# Output of a DFT surrogate for possibly hypothetical materials (not calculations)

We ran ML-r2SCAN with HSE06's shift on SrSiO$_{x}$ glass (Sr:Si = 56:44) (remark: a learned potential made the glass; this method failed a lab check) and found that its predicted Tauc gap is 5.7 eV.
We ran ML-r2SCAN with HSE06's shift on amorphous Bi41Al27Sc21Ni11 oxide (remark: a learned potential made the glass; this method failed a lab check) and found that its predicted Tauc gap is 3.5 eV.
We ran ML-r2SCAN with HSE06's shift on amorphous Al16Sb9Te55Se20 (remark: a learned potential made the glass; this method failed a lab check) and found that its predicted Tauc gap is 0.8 eV.
We ran ML-r2SCAN with HSE06's shift on amorphous Hf28Nb51Sb21 (remark: a learned potential made the glass; this method failed a lab check) and found that its predicted Tauc gap is 2.6 eV.
We ran ML-r2SCAN with HSE06's shift on Hf-Y-O-N glass (cation ratio Hf:Y = 53:47, N/(N+O) = 0.1) (remark: a learned potential made the glass; this method failed a lab check) and found that its predicted Tauc gap is 4.3 eV.
When YHfSrO$_{x}$ glass (Y:Hf:Sr = 50:26:24) is calculated with ML-r2SCAN with HSE06's shift (remark: a learned potential made the glass; this method failed a lab check), the predicted Tauc gap is 5.2 eV.
We ran ML-r2SCAN with HSE06's shift on Ti-Hf-B-O-N glass (cation ratio Ti:Hf:B = 49:34:17, N/(N+O) = 0.12) (remark: a learned potential made the glass; this method failed a lab check) and found that its predicted Tauc gap is 3.7 eV.
When Ge–As–Te–S glass (21 at.% Ge, 25 at.% As, 23 at.% Te and 31 at.% S) is calculated with ML-r2SCAN with HSE06's shift (remark: a learned potential made the glass; this method failed a lab check), the predicted Tauc gap is 1.0 eV.
When PbSiWO$_{x}$ glass (Pb:Si:W = 56:35:9) is calculated with ML-r2SCAN with HSE06's shift (remark: a learned potential made the glass; this method failed a lab check), the predicted Tauc gap is 3.7 eV.
When amorphous As47Zr34P19 oxide is calculated with ML-r2SCAN with HSE06's shift (remark: a learned potential made the glass; this method failed a lab check), the predicted Tauc gap is 5.3 eV.
When amorphous Hf41Al32Bi18Zr9 oxynitride with 44% N is calculated with ML-r2SCAN with HSE06's shift (remark: a learned potential made the glass; this method failed a lab check), the predicted Tauc gap is 3.1 eV.
When Ge–Sb–Te–Se glass (15 at.% Ge, 30 at.% Sb, 27 at.% Te and 28 at.% Se) is calculated with ML-r2SCAN with HSE06's shift (remark: a learned potential made the glass; this method failed a lab check), the predicted Tauc gap is 0.8 eV.
When amorphous Ta38Ti32Sc30 oxide is calculated with ML-r2SCAN with HSE06's shift (remark: a learned potential made the glass; this method failed a lab check), the predicted Tauc gap is 4.4 eV.
When TaBGaO$_{x}$ glass (Ta:B:Ga = 60:28:12) is calculated with ML-r2SCAN with HSE06's shift (remark: a learned potential made the glass; this method failed a lab check), the predicted Tauc gap is 4.8 eV.
We ran ML-r2SCAN with HSE06's shift on TaZrO$_{x}$ glass (Ta:Zr = 68:32) (remark: a learned potential made the glass; this method failed a lab check) and found that its predicted Tauc gap is 4.7 eV.
We ran ML-r2SCAN with HSE06's shift on Lu-Al-Si-O-N glass (cation ratio Lu:Al:Si = 47:43:10, N/(N+O) = 0.5) (remark: a learned potential made the glass; this method failed a lab check) and found that its predicted Tauc gap is 3.9 eV.
When LaSb glass (atomic ratio La:Sb = 25:75) is calculated with ML-r2SCAN with HSE06's shift (remark: a learned potential made the glass; this method failed a lab check), the predicted Tauc gap is 1.2 eV.
We ran ML-r2SCAN with HSE06's shift on As–P–Te glass (26 at.% As, 23 at.% P and 51 at.% Te) (remark: a learned potential made the glass; this method failed a lab check) and found that its predicted Tauc gap is 0.6 eV.
When amorphous Si57Ge43 oxynitride with 9% N is calculated with ML-r2SCAN with HSE06's shift (remark: a learned potential made the glass; this method failed a lab check), the predicted Tauc gap is 5.0 eV.
We ran ML-r2SCAN with HSE06's shift on LaHfAlSiO$_{x}$ glass (La:Hf:Al:Si = 37:31:19:13) (remark: a learned potential made the glass; this method failed a lab check) and found that its predicted Tauc gap is 5.8 eV.
We ran ML-r2SCAN with HSE06's shift on amorphous Si65Ba20Co15 oxynitride with 47% N (remark: a learned potential made the glass; this method failed a lab check) and found that its predicted Tauc gap is 3.8 eV.
When ScZrBaLaO$_{x}$ glass (Sc:Zr:Ba:La = 36:25:23:16) is calculated with ML-r2SCAN with HSE06's shift (remark: a learned potential made the glass; this method failed a lab check), the predicted Tauc gap is 5.2 eV.
When As–Te–Se glass (24 at.% As, 56 at.% Te and 20 at.% Se) is calculated with ML-r2SCAN with HSE06's shift (remark: a learned potential made the glass; this method failed a lab check), the predicted Tauc gap is 0.7 eV.
We ran ML-r2SCAN with HSE06's shift on amorphous Zn43Mg37Cu20 oxide (remark: a learned potential made the glass; this method failed a lab check) and found that its predicted Tauc gap is 2.8 eV.